Neural-network predictions for possibly hypothetical materials (not first-principles results):

ML-r2SCAN+U run on RbAg2FeF8 in No. 2 finished: hole effective mass mh* = 4 m0
ML-r2SCAN+rVV10 run on Cs2Ca2AsP in No. 15 finished: hole effective mass mh* = 3.1 m0
ML-r2SCAN meta-GGA run on TiAuIn in No. 216 finished: hole effective mass mh* = 1.7 m0
ML-r2SCAN, averaged at 300 K, over all directions run on Mg3Al2O6 in No. 139 finished: mean hole effective mass mh* = 1.4 m0